Predictions of a model fitted to DFT

We ran ML-r2SCAN with HSE06's shift on amorphous Ge46Al27Ti23Y4 oxide (remark: a learned potential made the glass; this method failed a lab check) and found that its predicted Eg (Tauc) is 4.55 eV.
When melt-quenched amorphous Se0.51S0.34Ba0.15 is calculated with ML-r2SCAN with HSE06's shift (remark: a learned potential made the glass; this method failed a lab check), the predicted Eg (Tauc) is 1.77 eV.
We ran ML-r2SCAN with HSE06's shift on melt-quenched amorphous Si0.35B0.35Ti0.3O1.82 (remark: a learned potential made the glass; this method failed a lab check) and found that its predicted Eg (Tauc) is 4.70 eV.
We ran ML-r2SCAN with HSE06's shift on melt-quenched amorphous Hf0.6Al0.28Ga0.09Si0.03O1.81 (remark: a learned potential made the glass; this method failed a lab check) and found that its predicted Eg (Tauc) is 5.57 eV.
We ran ML-r2SCAN with HSE06's shift on amorphous Ga24Ge5S59Te12 (remark: a learned potential made the glass; this method failed a lab check) and found that its predicted Eg (Tauc) is 1.46 eV.
When amorphous Al57Mg29Ti14 oxide is calculated with ML-r2SCAN with HSE06's shift (remark: a learned potential made the glass; this method failed a lab check), the predicted Eg (Tauc) is 4.51 eV.
We ran ML-r2SCAN with HSE06's shift on melt-quenched amorphous Te0.41Ge0.38Se0.21 (remark: a learned potential made the glass; this method failed a lab check) and found that its predicted Eg (Tauc) is 0.63 eV.
When melt-quenched amorphous W0.52Sc0.48O2.28 is calculated with ML-r2SCAN with HSE06's shift (remark: a learned potential made the glass; this method failed a lab check), the predicted Eg (Tauc) is 4.30 eV.
When melt-quenched amorphous silicon aluminum barium oxynitride (Si0.65Al0.19Ba0.16O1.496N0.166) is calculated with ML-r2SCAN with HSE06's shift (remark: a learned potential made the glass; this method failed a lab check), the predicted Eg (Tauc) is 5.92 eV.
When melt-quenched amorphous hafnium zirconium aluminum oxynitride (Hf0.79Zr0.13Al0.08O1.761N0.133) is calculated with ML-r2SCAN with HSE06's shift (remark: a learned potential made the glass; this method failed a lab check), the predicted Eg (Tauc) is 4.47 eV.
When melt-quenched amorphous Hf0.94Bi0.06Ox is calculated with ML-r2SCAN with HSE06's shift (remark: a learned potential made the glass; this method failed a lab check), the predicted Eg (Tauc) is 4.85 eV.
When melt-quenched amorphous Se0.73Ge0.2Sn0.07 is calculated with ML-r2SCAN with HSE06's shift (remark: a learned potential made the glass; this method failed a lab check), the predicted Eg (Tauc) is 1.54 eV.
We ran ML-r2SCAN with HSE06's shift on amorphous Al70Si16Y14 oxynitride with 42% N (remark: a learned potential made the glass; this method failed a lab check) and found that its predicted Eg (Tauc) is 4.57 eV.
We ran ML-r2SCAN with HSE06's shift on melt-quenched amorphous S0.55Si0.28Ge0.17 (remark: a learned potential made the glass; this method failed a lab check) and found that its predicted Eg (Tauc) is 1.87 eV.
We ran ML-r2SCAN with HSE06's shift on amorphous Ta52Ca25Ti23 oxide (remark: a learned potential made the glass; this method failed a lab check) and found that its predicted Eg (Tauc) is 4.47 eV.
When melt-quenched amorphous titanium-germanium-tellurium (20 at.% Ti, 30 at.% Ge and 50 at.% Te) is calculated with ML-r2SCAN with HSE06's shift (remark: a learned potential made the glass; this method failed a lab check), the predicted Eg (Tauc) is 0.85 eV.
When melt-quenched amorphous Se0.55In0.25Ge0.2 is calculated with ML-r2SCAN with HSE06's shift (remark: a learned potential made the glass; this method failed a lab check), the predicted Eg (Tauc) is 1.01 eV.
When amorphous Zr60Bi22Cu18 oxide is calculated with ML-r2SCAN with HSE06's shift (remark: a learned potential made the glass; this method failed a lab check), the predicted Eg (Tauc) is 3.84 eV.
When melt-quenched amorphous Hf0.65Al0.21Si0.14O1.9 is calculated with ML-r2SCAN with HSE06's shift (remark: a learned potential made the glass; this method failed a lab check), the predicted Eg (Tauc) is 5.71 eV.
We ran ML-r2SCAN with HSE06's shift on amorphous Sb64Mg36 oxide (remark: a learned potential made the glass; this method failed a lab check) and found that its predicted Eg (Tauc) is 3.10 eV.
We ran ML-r2SCAN with HSE06's shift on melt-quenched amorphous Se0.54Ti0.34As0.12 (remark: a learned potential made the glass; this method failed a lab check) and found that its predicted Eg (Tauc) is 1.76 eV.
When melt-quenched amorphous Si0.82Mg0.13Al0.05Ox is calculated with ML-r2SCAN with HSE06's shift (remark: a learned potential made the glass; this method failed a lab check), the predicted Eg (Tauc) is 6.89 eV.
We ran ML-r2SCAN with HSE06's shift on amorphous Si84Sr11B5 oxynitride with 52% N (remark: a learned potential made the glass; this method failed a lab check) and found that its predicted Eg (Tauc) is 4.98 eV.
We ran ML-r2SCAN with HSE06's shift on melt-quenched amorphous As0.41Se0.39Ge0.2 (remark: a learned potential made the glass; this method failed a lab check) and found that its predicted Eg (Tauc) is 1.19 eV.
When melt-quenched amorphous boron aluminum oxynitride (B0.64Al0.36O1.054N0.297) is calculated with ML-r2SCAN with HSE06's shift (remark: a learned potential made the glass; this method failed a lab check), the predicted Eg (Tauc) is 5.58 eV.
When amorphous Ge11Te55Se34 is calculated with ML-r2SCAN with HSE06's shift (remark: a learned potential made the glass; this method failed a lab check), the predicted Eg (Tauc) is 0.78 eV.
We ran ML-r2SCAN with HSE06's shift on melt-quenched amorphous silicon boron zirconium oxynitride (Si0.7B0.24Zr0.06O0.681N0.799) (remark: a learned potential made the glass; this method failed a lab check) and found that its predicted Eg (Tauc) is 4.00 eV.
When melt-quenched amorphous Pb0.61Ta0.39O1.59 is calculated with ML-r2SCAN with HSE06's shift (remark: a learned potential made the glass; this method failed a lab check), the predicted Eg (Tauc) is 3.57 eV.
We ran ML-r2SCAN with HSE06's shift on melt-quenched amorphous ZrSnSiOx (Zr:Sn:Si = 48:47:5) (remark: a learned potential made the glass; this method failed a lab check) and found that its predicted Eg (Tauc) is 3.92 eV.
We ran ML-r2SCAN with HSE06's shift on melt-quenched amorphous Bi0.55W0.29Si0.16O2.02 (remark: a learned potential made the glass; this method failed a lab check) and found that its predicted Eg (Tauc) is 3.79 eV.
When amorphous Nb48Pb35Al17 oxide is calculated with ML-r2SCAN with HSE06's shift (remark: a learned potential made the glass; this method failed a lab check), the predicted Eg (Tauc) is 3.93 eV.
We ran ML-r2SCAN with HSE06's shift on melt-quenched amorphous Zn0.35Al0.31Sn0.29Ga0.05O1.47 (remark: a learned potential made the glass; this method failed a lab check) and found that its predicted Eg (Tauc) is 2.92 eV.